Surrogate-model predictions

With ML-r2SCAN, we obtain for Mn_i carrying total charge +3 in germanium a migration barrier of 0.6 eV.
With surrogate r2SCAN, we obtain for the F_As–V_As complex [-1] in zinc-blende GaAs a migration enthalpy of 2.54 eV.